This document contains no calculations or measurements, only machine-learned estimates of what each named method would give. Some random noise has been added.

What does surrogate HSE06 hybrid DFT give for the E_bind (positive if bound) for neutral defects of the P_Ge–Liᵢ complex in germanium (Ge)? 0.8 eV.
Turning to a pair made of interstitial Al and interstitial Cu in zincblende SiGe (F-43m, No. 216, ordered alloy phase), the surrogate HSE06 hybrid DFT Eb (neutral pair from neutral constituents, positive if bound) amounts to 0.3 eV.
Our surrogate HSE06 hybrid DFT estimate of the binding energy (positive if they attract) (between neutral defects) for the gallium-zinc pair (GaSi–ZnSi) in zinc blende GeSi (chemically ordered alloy) is 0.5 eV.
As for the BBe3V complex in diamond cubic Si (Fd-3m, no. 227) (remark: all defects neutral), the cumulative binding energy with surrogate HSE06 hybrid DFT comes out at 5.1 eV.
[surrogate HSE06 hybrid DFT] The incremental interstitial binding energy for a single GaV defect in germanium (Ge) with interstitial Pd attached (remark: all defects neutral) is about 3.5 eV.
System: a vacant site bordered by three Bi and one Mg in substitutional positions in Si; functional: surrogate HSE06 hybrid DFT; overall cluster binding energy (all species neutral, positive when more stable than the fully separated parts): 7.68 eV.
Q: What is the surrogate HSE06 hybrid DFT overall cluster binding energy (all species neutral, positive when more stable than the fully separated parts) for the BiNV cluster in diamond-cubic Ge (Fd-3m)? A: 3.5 eV.
If surrogate HSE06 hybrid DFT is used for the Ga3ZnV cluster in diamond-cubic Ge (Fd-3m), the resulting vacancy-dopant cluster binding energy (amount by which the neutral cluster lies below all its isolated neutral parts) is about 2.9 eV.
With surrogate HSE06 hybrid DFT, the binding energy (energy cost of separating the pair) for neutral defects for the ruthenium-zinc pair (Ru_Si–Zn_i) in zinc blende Si0.5Ge0.5 (ordered alloy) is 2.1 eV.
Evaluating the pairing energy (neutral pair from neutral constituents, > 0 is attractive) for the S interstitial neighboring Ag at the Ge position (S_i–Ag_Ge) in zinc-blende Si0.5Ge0.5 (long-range-ordered alloy) with surrogate HSE06 hybrid DFT gives 1.1 eV.
The binding energy (positive if they attract) (between neutral defects) for the Zr_Si–Cl_i center in silicon-I, according to surrogate HSE06 hybrid DFT, is about 2.52 eV.
Surrogate HSE06 hybrid DFT predicts the pairing energy for neutral defects (positive if bound) for Y on Si's site next to interstitial Sc in diamond cubic Si (Fd-3m) to be about 2.4 eV.
Within surrogate HSE06 hybrid DFT, the binding energy for neutral defects (positive if bound) for a pair made of the Ta interstitial and the Zn interstitial (Ta_{i}–Zn_{i}) in Si-I comes to 1.16 eV.
As for the copper–sulfur complex (CuSi–SSi) in diamond cubic Si (#227), the complex binding energy for neutral defects (positive means attraction) with surrogate HSE06 hybrid DFT comes out at 2.86 eV.
